Estimates for ideal, clean interfaces

{"formula": "Pnma CsPbBr3(010) on Fm-3m NaCl(110)", "xc": "ML-predicted r2SCAN+rVV10", "work of separation [J/m²]": 0.43}
{"formula": "Pnnm CuSe2(001) on I4/mmm HfH2(112)", "xc": "ML-predicted r2SCAN+rVV10", "work of separation [J/m²]": 2.53}
{"formula": "P6/mmm YGa2(0001) on Pm-3m ScPt3(111)", "xc": "ML-predicted r2SCAN+rVV10", "work of separation [J/m²]": 3.43}
{"formula": "film of rhombohedral KPrO2 (0001) on enargite Cu3AsS4 (010)", "xc": "ML-predicted r2SCAN+rVV10", "work of separation [J/m²]": 0.54}